Q: What does ML-r2SCAN give for Hf3Zr5O15 (P1)?
A: The vibrational free energy (600 K) is -44 meV/atom.

Q: What does ML-r²SCAN+rVV10 give for Ba2ScSnP (P21/m)?
A: The vibrational free energy (600 K) is -210 meV/atom.

Q: What does ML-r²SCAN+U+rVV10 give for Rb<sub>3</sub>Zr<sub>2</sub>Br<sub>9</sub> (#36)?
A: The vibrational free energy (600 K) is -255 meV/atom.

Q: What does ML-r²SCAN+U give for Fe<sub>2</sub>Mn<sub>2</sub>O<sub>7</sub> (#227)?
A: The vibrational free energy (600 K) is -24 meV/atom.

Task: estimate the ML-r2SCAN result for AuGaSiP3 (Cm).
Answer: vibrational free energy (600 K) -112 meV/atom

Task: estimate the ML-r²SCAN+rVV10 result for NaNH<sub>2</sub> (#11).
Answer: vibrational free energy (600 K) 72 meV/atom

Q: What does ML-r²SCAN+rVV10 give for Ag<sub>2</sub>BeSnS<sub>4</sub> (#121)?
A: The vibrational free energy (600 K) is -145 meV/atom.

Task: estimate the ML-r2SCAN result for Zr<sub>6</sub>Sc<sub>3</sub>GeAs (#186).
Answer: vibrational free energy (600 K) -160 meV/atom

Q: What does ML-r²SCAN+rVV10 give for Ca<sub>3</sub>TeS<sub>2</sub> (#164)?
A: The vibrational free energy (600 K) is -146 meV/atom.

Q: What does ML-r²SCAN+rVV10 give for Ac3Y3TaIrS13 (P63)?
A: The vibrational free energy (600 K) is -141 meV/atom.

Q: What does ML-r2SCAN give for Zn24Te21As16Se2S13 (P-1)?
A: The vibrational free energy (600 K) is -185 meV/atom.

Task: estimate the ML-r²SCAN+rVV10 result for InAsO4 (I-4).
Answer: vibrational free energy (600 K) -61 meV/atom